SrO2 in C2/c, F on O's site by ML-DD-RSH-CAM (remark: further charges may be stable) → (0/−) CTL above the VBM 3.30 eV